Note: every value here is a machine-learned estimate of the named method's result; none was calculated or measured. Some random noise has been added.

The ML-HSE06 number for the defect-pair binding energy of the nearest-neighbour pair of the Mg_Ge substitutional defect and the Ca_Ge substitutional defect in SiGe, ordered as zinc blende (the real alloy is random) (remark: all defects neutral) is 1.0 eV.
If you need the pairing energy (isolated neutral defects minus neutral pair, positive if bound) for the nearest-neighbour pair of the Zn-on-Al substitution and an interstitial W atom in θ-Al2O3, ML-HSE06 gives about 5.86 eV.
With ML-HSE06, the binding energy (drop in energy from two distant neutral defects to one neutral pair) for a defect pair in germanium with the C interstitial next to Sr occupying one Ge site is 2.21 eV.
When the Cu(111)/fluorite-type SrF2(110) boundary decorated with Cl at a coverage of 0.67 ML (remark: not checked against measurements) is treated with ML-r2SCAN, the work of separation is 0.1 J/m2.
Using ML-HSE06, we find that the binding energy of the added interstitial for the C_i defect added to the Sb2V cluster in Si (remark: all defects neutral) is about 3.80 eV.
In this work, the segregation energy (best interface site versus semiconductor bulk, negative values favour pile-up) for substitutional Te in the interfacial region of YPt2/Si(001) (remark: an idealized interface) at the ML-r2SCAN level is -1.41 eV.
For the Pd(111)/wurtzite-type BeO(10-10) interface after the addition of Cl at an areal density of 10.0 nm^-2 (remark: this method failed a lab check: a work of adhesion's change between two substrates), ML-r2SCAN+rVV10 gives the relaxed work of separation (impurity left on the energetically preferred surface) as 0.46 J/m2.
With the ML-r2SCAN+rVV10 functional, the relaxed separation work for Sb(0001) on B-ended aluminium diboride-type ZrB2(0001) with 8.7e14 atoms/cm² of Cl where the two meet (remark: this method has passed no lab check, and failed one on pairs that react) works out to about 0.5 J/m2.
The overall binding energy obtained with ML-HSE06 for the vacancy-centred SBe2V cluster in germanium (remark: all defects neutral) is 3.6 eV.
Modelling interstitial C in the interfacial region of Ta (bcc)/SiGe(110) (remark: an idealized interface) with ML-r2SCAN, one finds that the dopant segregation energy (positive if the dopant prefers the semiconductor interior to every interface site) is about -2.73 eV.
In ML-HSE06, the pair stabilization energy (energy saved by combining two neutral defects into a neutral complex) associated with the first-neighbour pair formed by a single Na atom replacing Mo and a single Au adatom in monolayer MoS2 is about 1.6 eV.
Within ML-HSE06, the pairing energy (isolated neutral defects minus neutral pair, positive if bound) for a single O interstitial paired with Se occupying one O site at nearest-neighbour distance in zircon, ZrSiO4 comes to 1.24 eV.
As for the first-neighbour pair formed by an extra Pt atom between lattice sites and Au at an interstitial site in SiGe, ordered as zinc blende (the real alloy is random) (remark: all defects neutral), the pair binding energy with ML-HSE06 comes out at 1.4 eV.
Using ML-HSE06, we find that the binding energy (neutral pair relative to its separate neutral parts, positive if bound) for a single Zr atom replacing Si directly beside an interstitial Ag atom in silicon is about 2.4 eV.
For the nearest-neighbour configuration of the W_i defect and substitutional Cr on the N site in Si2N2O (Cmc21), ML-HSE06 gives the defect binding energy (pair and separate parts all uncharged, positive means bound) as 4.16 eV.
System: the Na_i defect at the Si(111) face beneath a layer of CuAl (remark: an idealized interface); functional: ML-r2SCAN; interfacial dopant segregation energy: -1.2 eV.
In this work, the interface segregation energy (referenced to the dopant inside the semiconductor, negative if the best interface site attracts it) for the Be-on-Si substitution at the interface that Si(110) forms with Ru (remark: an idealized interface) at the ML-r2SCAN level is -2.38 eV.
